A fitted model's guesses for possibly hypothetical materials (not simulated directly):

[ML-DFT-r2SCAN] Al1 Cr8 Nb3 (P3m1), neutral V(Cr) defect, Cr-rich conditions: E_form = 2.0 eV
[ML-DFT-r2SCAN] Al1 Ga6 S6 Te6 Y1 (I41md), neutral V(S) defect, S-rich conditions: E_form = 2.6 eV
[ML-DFT-r2SCAN] O32 Pt15 Ra2 (R-3), neutral V(Pt) defect, Pt-rich conditions: E_form = 4.0 eV
[ML-DFT-r2SCAN] Pm2Ni3OsGe4 (P-4m2), neutral Pm vacancy, Pm-rich: E_form = 4.5 eV
[ML-DFT-r2SCAN] Al2 Ir3 Pr1 (P6/mmm), neutral V(Ir) defect, Ir-rich conditions: E_form = 2.0 eV
[ML-r2SCAN+rVV10] Be1 Se4 Zn3 (I-42m), neutral V(Se) defect, Se-rich conditions: E_form = 3.9 eV
[ML-DFT-r2SCAN] CaCl2·4H2O (P21/c), neutral V(O) defect, O-rich conditions: E_form = 3.5 eV
[ML-DFT-r2SCAN] B1 C2 P1 Si2 (Cmc21), neutral V(B) defect, B-rich conditions: E_form = 4.5 eV
[ML-r2SCAN+rVV10] Cu3SeS2 (Cmcm), neutral Cu vacancy, Cu-rich: E_form = 0.8 eV
[ML-r2SCAN+rVV10] Hg3 Rb2 S4 (Ibam), neutral V(S) defect, S-rich conditions: E_form = 1.3 eV
[ML-DFT-r2SCAN] Y3Si2In (P-3m1), neutral In vacancy, In-rich: E_form = 1.1 eV
[ML-r2SCAN+U] Mg2FeGaAl2O8 (P2221), neutral O vacancy, O-rich: E_form = 5.4 eV